Calculated results with some random noise added

{"compound": "monoclinic Ga2O3", "system": "C_O-Fe_Ga complex", "method": "approximate HSE06", "thermodynamic charge transition level (0/-1) from the valence band [eV]": 3.29}
{"compound": "diamond cubic Si", "system": "Se-on-Si substitution with the As_Si substitutional defect as its nearest neighbour", "method": "approximate HSE06", "remark": "at or just beyond a band edge in HSE06", "+2/+1 level, VBM-referenced [eV]": -0.13}
{"compound": "monoclinic HfO2", "space_group": "P21/c", "system": "Al on Hf's site next to interstitial Cu", "method": "approximate HSE06", "transition level above valence band (+2/+1) [eV]": 0.38}
{"compound": "monoclinic ZrO2", "system": "complex of the V_O defect and Mg occupying one Zr site at nearest-neighbour separation", "method": "approximate HSE06", "transition level above valence band (0/-1) [eV]": 4.28}
{"compound": "4H-SiC", "system": "complex of F on the C site and a Ti_Si substitution", "method": "approximate HSE06", "energy of the +3/+1 transition above the valence band top [eV]": 0.9}
{"compound": "wurtzite GaN", "system": "Li substituting for Ga immediately neighbouring a single As atom replacing N", "method": "approximate HSE06", "remark": "As_N–Li_Ga can rearrange into a lower defect", "location of ε(0/-1) above the valence band edge [eV]": 1.42}
{"compound": "Hf0.5Zr0.5O2 in hafnia's polar orthorhombic form, with Hf and Zr in alternate (001) planes", "system": "substitutional C on the O sublattice next to an Y_Zr substitution", "method": "approximate HSE06", "remark": "C_O–Y_Zr(+5) has rearranged away from the named sites; C_O–Y_Zr(+5) may not be converged; the host may rearrange around C_O–Y_Zr(+3)", "+5/+3 level, VBM-referenced [eV]": 1.99}
{"compound": "h-BN", "system": "empty B lattice site with C at a site normally held by N as its nearest neighbour", "method": "approximate HSE06", "remark": "C_N–v_B(-3) may not be converged; C_N–v_B can rearrange into a lower defect", "transition level for -2/-3 relative to the VBM [eV]": 5.29}